Estimated by a model fitted to DFT

With ML-estimated r2SCAN+rVV10, we obtain for Hf5Si3(10-10) [P63/mcm] deposited on BaPd(010) [Cmcm] a work of separation of 1.84 J/m².
Calculations on ScSe(100) [Fm-3m] deposited on ScPt(110) [Pm-3m] with ML-estimated r2SCAN+rVV10 yield a work of separation of 1.22 J/m².
With ML-estimated r2SCAN+rVV10, we obtain for CoAl2O4(100) [Fd-3m] deposited on GaAs(100) [F-43m] a work of separation of 1.87 J/m².
With ML-estimated r2SCAN+rVV10, we obtain for MoP(10-11) [P-6m2] deposited on MgTe(10-10) [P63mc] (remark: this method failed a lab check: work of separation) a work of separation of 1.23 J/m².
Calculations on ScPt(110) [Pm-3m] deposited on Pt2Ge(10-11) [P-62m] with ML-estimated r2SCAN+rVV10 yield a work of separation of 3.2 J/m².
With ML-estimated r2SCAN+rVV10, we obtain for Pt(111) [Fm-3m] deposited on Cr5B3(101) [I4/mcm] a work of separation of 5.34 J/m².
Calculations on Ti3AlC2(0001) [P63/mmc] deposited on Ca4As2O(001) [I4/mmm] with ML-estimated r2SCAN+rVV10 (remark: this method failed a lab check: work of separation) yield a work of separation of 1.5 J/m².
Calculations on CoB(001) [Pnma] deposited on CeO2(111) [Fm-3m] with ML-estimated r2SCAN+rVV10 (remark: this method failed a lab check: work of separation) yield a work of separation of 1.84 J/m².
With ML-estimated r2SCAN+rVV10, we obtain for P-421c Pd4S(001) on Ibam V6Si5(010) a work of separation of 4.59 J/m².
With ML-estimated r2SCAN+rVV10, we obtain for Ba2PdF6(100) [Cmce] deposited on RuAs2(101) [Pnnm] a work of separation of 0.91 J/m².
Calculations on Rh2P(111) [Fm-3m] deposited on Hf3AlN(010) [Cmcm] with ML-estimated r2SCAN+rVV10 yield a work of separation of 4.25 J/m².
Calculations on P6/mmm MgB2(10-10) on Pnma NiSi(111) with ML-estimated r2SCAN+rVV10 yield a work of separation of 3.77 J/m².
Calculations on InS(010) [Pnnm] deposited on RbPrSe2(0001) [R-3m] with ML-estimated r2SCAN+rVV10 yield a work of separation of 0.41 J/m².
Calculations on F-43m ZnSe(110) on F-43m TiNiSn(110) with ML-estimated r2SCAN+rVV10 yield a work of separation of 2 J/m².
Calculations on Cu3VS4(110) [P-43m] deposited on Cu3TaS4(110) [P-43m] with ML-estimated r2SCAN+rVV10 yield a work of separation of 1.46 J/m².
With ML-estimated r2SCAN+rVV10, we obtain for LaRu2(110) [Fd-3m] deposited on LaCu2(0001) [P6/mmm] a work of separation of 3.36 J/m².
Calculations on HoTl(110) [Pm-3m] deposited on TiAl3(001) [I4/mmm] with ML-estimated r2SCAN+rVV10 yield a work of separation of 2.46 J/m².
Calculations on VH2(111) [Fm-3m] deposited on Ar(111) [Fm-3m] with ML-estimated r2SCAN+rVV10 (remark: this method failed a lab check: work of separation) yield a work of separation of 0.17 J/m².
Calculations on I41md NbP(103) on P2/c InTaO4(110) with ML-estimated r2SCAN+rVV10 (remark: this method failed a lab check: work of separation) yield a work of separation of 1.28 J/m².
With ML-estimated r2SCAN+rVV10, we obtain for TaRu(101) [P4/mmm] deposited on MoC(11-20) [P-6m2] a work of separation of 4.65 J/m².
Calculations on NdS2(100) [P21/c] deposited on GeTe(100) [Fm-3m] with ML-estimated r2SCAN+rVV10 yield a work of separation of 0.96 J/m².
With ML-estimated r2SCAN+rVV10, we obtain for P42/nmc HfO2(100) on Fd-3m C(100) a work of separation of 1.37 J/m².
Calculations on YTaO4(001) [P2/c] deposited on AlAs(110) [F-43m] with ML-estimated r2SCAN+rVV10 yield a work of separation of 1.25 J/m².
With ML-estimated r2SCAN+rVV10, we obtain for TmAu(110) [Pm-3m] deposited on BN(100) [F-43m] (remark: this method failed a lab check: work of separation) a work of separation of 2.63 J/m².
Calculations on ZrNi3(0001) [P63/mmc] deposited on PrMg2(100) [Fd-3m] with ML-estimated r2SCAN+rVV10 yield a work of separation of 2.86 J/m².
Calculations on Nb(111) [Im-3m] deposited on HfTe2(0001) [P-3m1] with ML-estimated r2SCAN+rVV10 yield a work of separation of 1.71 J/m².
With ML-estimated r2SCAN+rVV10, we obtain for P-31c Ti3O(0001) on Pm-3m YMg(111) a work of separation of 2.94 J/m².
With ML-estimated r2SCAN+rVV10, we obtain for Zr2InN(0001) [P63/mmc] deposited on TbHg(110) [Pm-3m] a work of separation of 2.81 J/m².
With ML-estimated r2SCAN+rVV10, we obtain for Pm-3m LiTl(110) on Pm-3m HfIr3(111) a work of separation of 2.77 J/m².
Calculations on ZrSiSe(001) [P4/nmm] deposited on W(100) [Im-3m] with ML-estimated r2SCAN+rVV10 yield a work of separation of 2.16 J/m².
Calculations on CuMnAs(001) [P4/nmm] deposited on ZrSe3(001) [P21/m] with ML-estimated r2SCAN+rVV10 (remark: this method failed a lab check: work of separation) yield a work of separation of 1.36 J/m².
Calculations on PdGa(100) [P213] deposited on SrF2(111) [Fm-3m] with ML-estimated r2SCAN+rVV10 (remark: this method failed a lab check: work of separation) yield a work of separation of 0.44 J/m².